These calculated values have been blurred a little, so none is exact

hexagonal La2O3 in #164, pair made of substitutional hafnium on the lanthanum site and substitutional fluorine on the oxygen site / approximate hybrid DFT (HSE06) (remark: a level of Hf_La(0) may be missing) / Eb (positive if bound) for (F(O)-Hf(La))^1+ formed from F(O)^1+ + Hf(La)^0 0.48 eV
4H-SiC, pair made of a silicon vacancy and substitutional aluminum on the silicon site / approximate hybrid DFT (HSE06) (remark: Al_Si–v_Si can rearrange into a lower defect; v_Si can rearrange into a lower defect) / Eb (positive if bound) for (Al(Si)-V(Si))^2- formed from Al(Si)^1- + V(Si)^1- -0.58 eV
MgO, pair made of the hydrogen interstitial and substitutional titanium on the magnesium site / approximate hybrid DFT (HSE06) / Eb (positive if bound) for neutral defects 2.36 eV
CaF2 in #225, pair made of interstitial fluorine and interstitial fluorine / approximate hybrid DFT (HSE06) / Eb (positive if bound) for n-type limit, EF = Ec -0.24 eV
bixbyite In2O3 in #206, pair made of interstitial oxygen and substitutional tin on the indium site / approximate hybrid DFT (HSE06) / Eb (positive if bound) for (Sn(In)-O(i))^1- formed from Sn(In)^1+ + O(i)^2- 1.08 eV
bromellite (BeO), pair made of the hydrogen interstitial and substitutional fluorine on the oxygen site / approximate hybrid DFT (HSE06) / Eb (positive if bound) for (F(O)-H(i))^2- formed from F(O)^1- + H(i)^1- -0.01 eV
GaN, pair made of substitutional tin on the gallium site and substitutional aluminum on the gallium site / approximate hybrid DFT (HSE06) / Eb (positive if bound) for p-type limit, EF = Ev 0 eV
alpha-quartz GeO2 in #152, pair made of a germanium vacancy and substitutional fluorine on the oxygen site / approximate hybrid DFT (HSE06) (remark: F_O–v_Ge can rearrange into a lower defect; v_Ge can rearrange into a lower defect) / Eb (positive if bound) for (F(O)-V(Ge))^1- formed from F(O)^1+ + V(Ge)^2- 3.58 eV